Machine-learning estimates, not calculations

{"formula": "cubic CdTe", "case": "substitutional Zr impurity at the Cd site adjacent to a Cd vacancy defect (Zr_Cd–v_Cd)", "xc": "estimated HSE06", "remark": "shallow levels aren't counted", "(2+/0) thermodynamic transition level above the valence band edge [eV]": 0.11}
{"formula": "3C-SiC", "case": "substitutional Fe impurity at the C site adjacent to a substitutional P impurity at the Si site (Fe_C–P_Si)", "xc": "ML-HSE06", "E_b (positive = bound) for neutral pair from neutral constituents [eV]": 0.8}
{"formula": "beta-Ga2O3", "case": "substitutional N impurity at the O site adjacent to an interstitial Ni atom (N_O–Ni_i)", "xc": "ML-HSE06", "remark": "shallow levels aren't counted", "(2+/+) thermodynamic transition level above the valence band edge [eV]": 1.36}
{"formula": "diamond-cubic Ge", "sg": "Fd-3m, No. 227", "case": "substitutional As dopant adjacent to an interstitial Na atom (As_Ge–Na_i)", "xc": "estimated HSE06", "E_b (positive = bound) for As_Ge (q = +1) + Na_i (q = +1) → (As_Ge–Na_i) (q = +2) [eV]": -0.32}
{"formula": "TaC", "sg": "Fm-3m, No. 225", "case": "vacancy-assisted diffusion of substitutional O on Ta sites, rock-salt", "xc": "estimated r2SCAN", "migration barrier [eV]": 4.4}
{"formula": "alpha-Al2O3", "case": "substitutional Hf impurity at the Al site adjacent to an interstitial Cu atom (Hf_Al–Cu_i)", "xc": "ML-HSE06", "remark": "shallow levels aren't counted", "(3+/2+) thermodynamic transition level above the valence band edge [eV]": 2.15}
{"formula": "AlAs", "sg": "F-43m, No. 216", "case": "vacancy-assisted diffusion of substitutional N on As sites, zinc-blende, q=-2", "xc": "ML-predicted r2SCAN", "migration barrier [eV]": 2.63}
{"formula": "CuAu-I ordered In0.5Ga0.5As", "case": "substitutional Be impurity at the Ga site adjacent to a substitutional Ge impurity at the Ga site (Be_Ga–Ge_Ga), chemically ordered alloy", "xc": "estimated HSE06", "E_b (positive = bound) for neutral pair from neutral constituents [eV]": 0.88}
{"formula": "CaF2", "sg": "Fm-3m", "case": "Zr migration by the interstitial mechanism, fluorite-type, charge +4", "xc": "ML-estimated r2SCAN", "migration barrier [eV]": 2.62}
{"formula": "monoclinic ZrO2", "case": "substitutional P impurity at the O site adjacent to a substitutional P impurity at the Zr site (P_O–P_Zr)", "xc": "ML-predicted HSE06", "remark": "shallow levels aren't counted", "(8+/6+) thermodynamic transition level above the valence band edge [eV]": 0.99}
{"formula": "zinc-blende InP", "sg": "F-43m", "case": "Nb on In's site next to Nb on In's site", "xc": "ML-HSE06", "E_b (positive = bound) for E_F at midgap [eV]": 0.01}
{"formula": "diamond cubic Si", "sg": "Fd-3m", "case": "N on Si's site next to interstitial Cu", "xc": "ML-HSE06", "E_b (positive = bound) for N_Si (q = -1) + Cu_i (q = +1) → (N_Si–Cu_i) (q = 0) [eV]": 1.51}